Estimated by a model fitted to DFT

formula, symmetry, system, functional, binding energy (positive if they attract) (between neutral defects) [eV]
monoclinic HfO2, P21/c, complex of an empty Hf lattice site and Se substituting for O at nearest-neighbour separation, surrogate HSE06, 5.86